Estimates, from a fitted model

For each compound: ML-estimated melting point [K]; ML-estimated thermal conductivity [W/(m K)]
Ga5Gd2.99Nd0.01O12 = 2042 6.3
LaFe2 = 1260 8
Na6Nd2ZrCl16 = 823 0.63
PrSCl = 1567 1.6
Al3O = 1250 24
GaW (No. 221) = 1793 23
NaAlAg2F6 (No. 225) = 970 1.2
Cmcm CsBaNdSe3 = 1585 1.1
Sc3IrCo4 = 1624 19
Fe1.04Te0.48Se0.52 = 1217 3.6
F3P = 184 1.7
ErSbS4 = 1231 1.5
Cs3Sc2Br9 = 1023 0.56
Sr(BrO3)2 = 776 1.6
Ca3ZrS5 = 1826 1.8
Hf8N7 = 3444 43